Predictions of a model fitted to DFT for possibly hypothetical materials

Task: estimate the ML-r2SCAN+rVV10 with HSE06 band edges result for Pm-3m YZn(100) on P21/c ZrO2(110) (remark: this method failed a lab check).
Answer: electron barrier 0.66 eV

Q: What does ML-r2SCAN+rVV10 with HSE06 band edges give for an orthorhombic ZrSi2(010) contact on tetragonal MgH2(100) (remark: this method failed a lab check)?
A: The electron barrier is 1.37 eV.